Neural-network predictions for possibly hypothetical materials (not calculations)

At the ML-r²SCAN+rVV10 level, cubic lithium selenide (110)/monoclinic SrBi2O4(100) (remark: this method failed a lab check) shows an ideal work of separation (W_sep) of 0.43 J/m^2.
At the ML-r²SCAN+rVV10 level, rhombohedral PdCoO2(01-15)/α-SrTa2O6(001) (remark: this method failed a lab check) shows an ideal work of separation (W_sep) of 1.57 J/m^2.
At the ML-r²SCAN+rVV10 level, cubic platinum diphosphide (110)/rhombohedral Bi2GeTe4(0001) (remark: this method failed a lab check) shows an ideal work of separation (W_sep) of 0.59 J/m^2.
According to ML-r²SCAN+rVV10, antifluorite sodium telluride (110)/tetragonal tristrontium silicate (101) (remark: this method failed a lab check) has an ideal work of separation (W_sep) of 0.86 J/m^2.